- C6H12O2 (P-1), H vacancy: ML-DFT-HSE06 (remark: further charges may be stable) E(0/-) - E_VBM 6.48 eV
- NaScSe2 (R-3m): ML-DFT-r2SCAN κL (avg., isotopically pure, 300 K, r2SCAN-BTE) 4.5 W/(m K)
- Mo1 O3 Zn1 (C2/c): ML-r²SCAN+U electron effective mass m* 4.2 m₀
- Co(0001)/1L-GeS contact: ML-r²SCAN+rVV10 with HSE06 band edges (remark: this method failed a lab check) Schottky barrier Φn 1.02 eV
- Ca3 O14 Se2 Sn1 Sr1 (C2/c): ML-DFT-r2SCAN bulk modulus B 83 GPa
- Mg1 Ni5 P2 (Immm): ML-DFT-r2SCAN formation energy -0.47 eV/atom
- Ti2O3(01-12) (R-3c) with a SrTiO3(110) (Pm-3m) overlayer, lattice match 3: ML-r²SCAN+rVV10 (remark: this method failed a lab check) ideal work of separation (W_sep) 1.77 J m-2
- GaSb/Hg0.125Zn0.875S0.125Se0.875 heterojunction, strained to AlAs (001): ML-HSE06 + spin-orbit coupling (remark: this method failed a lab check) conduction band offset ΔEc (positive if lower in GaSb) -0.28 eV
- Si0.75Ge0.25/Si0.875Ge0.125 on GaAs(001): ML-HSE06 + spin-orbit coupling (remark: this method failed a lab check) valence band offset ΔEv (positive if lower in Si0.875Ge0.125) 0.06 eV
- Na5LiB6O12 (C2), (001) surface, from the bulk band edges: ML-DFT-r2SCAN ionization potential (IP) 5.36 eV
- antimony trioxide (Pnma): ML-r²SCAN+U G-modulus 19.3 GPa
- Ca1 Ge1 Mg1 (Pnma), thulium-on-calcium substitution: ML-DFT-HSE06 (remark: further charges may be stable; 4f levels left out) E(+/0) - E_VBM 0.27 eV
- TaSe2/1L-SnO contact: ML-r²SCAN+rVV10 with HSE06 band edges (remark: this method failed a lab check) Schottky barrier Φn 3.06 eV
- LaGaO3/LaAlO3 heterojunction, strained to NdScO3 (001): an ML model of a dielectric-dependent hybrid + spin-orbit coupling (remark: this method failed a lab check) valence band offset ΔEv (positive if lower in LaAlO3) -0.12 eV
- NbB(010) (Cmcm) with an Au(100) (Fm-3m) overlayer, lattice match 3: ML-r²SCAN+rVV10 (remark: this method failed a lab check) ideal work of separation (W_sep) 3.90 J m-2
- CdS0.375Se0.5625Te0.0625/ZnSe heterojunction, strained to ZnTe (001): ML-HSE06 + spin-orbit coupling (remark: this method failed a lab check) conduction band offset ΔEc (positive if lower in CdS0.375Se0.5625Te0.0625) 0.52 eV
- CuS on 4H-SiC(000-1): ML-DFT-r2SCAN interfacial energy 1.18 J m-2
- In0.0625Al0.6875Ga0.25As0.1875Sb0.8125/GaAs1−xPx (x = 0.4375) heterojunction, strained to GaAs (001): ML-HSE06 + spin-orbit coupling (remark: this method failed a lab check) valence band offset ΔEv (positive if lower in GaAs0.5625P0.4375) 0.85 eV
- scandium disilicate (C2/m), phosphorus-on-silicon substitution: ML-DD-RSH-CAM (remark: further charges may be stable) E(+/0) - E_VBM 7.07 eV
- barium titanate(100) surface (C2/c): ML-DFT-r2SCAN γ_surf 0.68 J m-2
- Au2 Ca1 Mn1 O10 Ti2 (I41/a): ML-DFT-r2SCAN electron effective mass m* 2.63 m₀
- Fm-3m MgO(100) on R-3m Ca2PI(10-11): ML-r²SCAN+rVV10 (remark: this method failed a lab check) ideal work of separation (W_sep) 0.28 J m-2
- C8 Si1 Ti11 (Pmm2): ML-DFT-r2SCAN ρ(300 K) 39.4 micro-ohm cm
- AgMg(110)–MgSiN2(100) interface: ML-r²SCAN+rVV10 (remark: this method failed a lab check) separation work 1.69 J m-2